Estimated by a model fitted to DFT

[estimated HSE06] monoclinic HfO2 in P21/c, vacancy of O next to interstitial Li: E_bind (isolated defects minus complex) for neutral pair from neutral constituents = 1.35 eV